These notes report only estimates from a machine-learned model of what the named methods would give, not calculations or measurements. Some random noise has been added.

For a complex of a single Ti interstitial and the Co_i defect at nearest-neighbour separation in CeO2, we find the ML-estimated HSE06 pair binding energy (energy of the isolated neutral defects minus that of the neutral pair) to be about 0.57 eV.
Result for a pair of adjacent defects in zinc-blende GaSb comprising the Sb vacancy and the Nb-on-Ga substitution, ML-estimated HSE06 level, neutral binding energy (referenced to the two isolated neutral defects, positive if pairing is favoured): 1.55 eV.
At the ML-estimated HSE06 level, the defect-pair binding energy for the Cl-on-O substitution directly beside the Al_i defect in rutile SnO2 (remark: all defects neutral) is -0.8 eV.
Turning to one Cl atom in an interstitial position and one Pd atom in an interstitial position on neighbouring sites in AlN, the ML-estimated HSE06 binding energy (energy released when two neutral defects form a neutral pair) amounts to 3.7 eV.
This section concerns the first-neighbour pair formed by C substituting for Te and one N atom in place of a host Te atom in zinc-blende CdTe, whose complex binding energy (sum of the two neutral formation energies minus that of the neutral pair) in ML-estimated HSE06 is about 0.0 eV.
At the ML-estimated HSE06 level, the neutral-state binding energy for an interstitial Ni atom and an interstitial Pt atom on neighbouring sites in bulk 2H-WSe2 is 0.6 eV.
The ML-estimated HSE06 value of the pairing energy (isolated neutral defects minus neutral pair, positive if bound) for the nearest-neighbour pair of the Nb_Ga substitutional defect and H at a site normally held by Sb in GaSb (F-43m) is 2.1 eV.
ML-estimated HSE06 | SiC (F-43m) containing the vanadium interstitial and Co on the Si sublattice as nearest neighbours | pair stabilization energy (energy saved by combining two neutral defects into a neutral complex) | 3.14 eV
The table lists the ML-estimated HSE06 neutral-pair binding energy (positive when the pair is more stable than its separate neutral parts) for Sc at a site normally held by In and the Ti_i defect side by side in In0.5Ga0.5As, with In and Ga in alternate (001) planes (the real alloy is mostly random) as 0.33 eV.
The predicted neutral binding energy (referenced to the two isolated neutral defects, positive if pairing is favoured) for a single Zr adatom directly beside the Hf_Te substitutional defect in monolayer MoTe2, using ML-estimated HSE06, is about 1.38 eV.
Using ML-estimated HSE06, we find that the pairwise binding energy for an interstitial C atom immediately neighbouring Re at a site normally held by Al in LaAlO3 (remark: all defects neutral) is 2.84 eV.
If ML-estimated HSE06 is used for the O-on-N substitution in the first coordination shell of the Co interstitial in AlN (P63mc), the resulting pair binding energy (energy of the isolated neutral defects minus that of the neutral pair) is 0.5 eV.
